Estimates for ideal, clean interfaces

ML-predicted r2SCAN+rVV10 run on PdAs2 (111)/TiGe2 (001) interface finished: work of separation = 2.36 J/m²
ML-predicted r2SCAN+rVV10 run on LaCuO3 (01-12)/cubic LaAlO3 (100) interface (remark: this method failed a lab check: work of separation) finished: work of separation = 3.17 J/m²
ML-predicted r2SCAN+rVV10 run on PrCd (110)/Ti2GaN (10-10) interface finished: work of separation = 1.7 J/m²
ML-predicted r2SCAN+rVV10 run on monoclinic MoO2 (100)/β-Co (110) interface finished: work of separation = 2.09 J/m²